Estimated by a model fitted to DFT

When aluminum replacing carbon paired with aluminum replacing silicon (Al_C–Al_Si) in 4H-SiC in P63mc is calculated with surrogate HSE06 hybrid DFT, the binding energy of the complex (Al_C[+] + Al_Si[−] → (Al_C–Al_Si)[0], positive = bound) is 1.03 eV.
We ran surrogate HSE06 hybrid DFT on nitrogen replacing oxygen paired with cobalt at an interstitial site (N_O–Co_i) in monoclinic HfO2 in P21/c (remark: shallow levels aren't counted) and found that its (4+/5+) thermodynamic transition level above the valence band edge is 0.8 eV.
When platinum interstitial migration in tetragonal ZrO2 (q=0) is calculated with ML-estimated HSE06 hybrid DFT, the migration barrier is 1.51 eV.
When beryllium replacing gallium paired with vanadium at an interstitial site in zinc-blende GaAs is calculated with ML-predicted HSE06 hybrid DFT, the binding energy of the complex (Be_Ga[−] + vanadium_i[2+] → (Be_Ga–vanadium_i)[+], positive = bound) is 0.85 eV.